Estimates for ideal, clean interfaces

formula, functional, remark, ideal work of separation [J m-2]
film of cubic Nb3Ge(100) on rhombohedral RbSmSe2(0001), ML-estimated r²SCAN+rVV10, this method failed a lab check: work of separation, 0.43
film of cubic FeSi(100) on trigonal MgCl2(0001), ML-estimated r²SCAN+rVV10, -, 0.34
P6/mmm ThNi2(0001) on Pm-3m RuAl(111), ML-estimated r²SCAN+rVV10, -, 5.93
film of α-V2C(110) on cubic Th3P4(110), ML-estimated r²SCAN+rVV10, this method failed a lab check: work of separation, 3.35
film of bcc Li(110) on trirutile MgTa2O6(101), ML-estimated r²SCAN+rVV10, this method failed a lab check: work of separation, 1.72
R-3m NaTlO2(10-14) on Fm-3m CaF2(111), ML-estimated r²SCAN+rVV10, -, 0.48
film of cubic Fe(110) on hexagonal La(0001), ML-estimated r²SCAN+rVV10, -, 3.03
film of cubic VN(100) on cubic TiIr3(100), ML-estimated r²SCAN+rVV10, -, 3.19
Cmcm Zr3AlN(021) on Fm-3m NaBr(110), ML-estimated r²SCAN+rVV10, this method failed a lab check: work of separation, 0.79
Mo(110) on KBr(110) (rock salt structure), ML-estimated r²SCAN+rVV10, this method failed a lab check: a work of adhesion's change between two substrates, 0.6
I4/m Zr5Te4(100) on Pm-3m CoGa(110), ML-estimated r²SCAN+rVV10, -, 1.02
film of Pu2C3-type Y2C3(100) on cubic CoGa(110), ML-estimated r²SCAN+rVV10, -, 2.2
film of hexagonal InGaO3(10-10) on zircon-type YVO4(110), ML-estimated r²SCAN+rVV10, -, 1.02
film of L12 ScRh3(110) on L12 CuAu3(111), ML-estimated r²SCAN+rVV10, -, 3.04
film of cubic InP(110) on tetragonal AgLaOS(102), ML-estimated r²SCAN+rVV10, -, 0.77
La(111) on SiO2(001) (α-cristobalite structure), ML-estimated r²SCAN+rVV10, this method failed a lab check: a work of adhesion's change between two substrates, 2.95
Bi(0001)/Si-terminated Ti3SiC2(0001), ML-estimated r²SCAN+rVV10, "this method has passed no lab check, and failed one on pairs that react", 0.7
Ag(111)/zinc blende-structured SiC(110), ML-estimated r²SCAN+rVV10, this method failed its lab check, 1.94
film of cubic Mo3Si(110) on hexagonal Nb3Se4(10-10), ML-estimated r²SCAN+rVV10, -, 2.78
film of monoclinic ZrSe3(001) on hexagonal GaN(11-20), ML-estimated r²SCAN+rVV10, -, 0.4
film of cubic LaMg2(111) on hexagonal PtSb(10-10), ML-estimated r²SCAN+rVV10, -, 2.43
film of rhombohedral PtTe(0001) on rhombohedral CuRhO2(01-12), ML-estimated r²SCAN+rVV10, this method failed a lab check: work of separation, 1.04
film of hexagonal MnSb(10-11) on tetragonal CdAs2(100), ML-estimated r²SCAN+rVV10, this method failed a lab check: work of separation, 1.18
film of monoclinic CuAl(10-1) on orthorhombic CrB(010), ML-estimated r²SCAN+rVV10, -, 4.09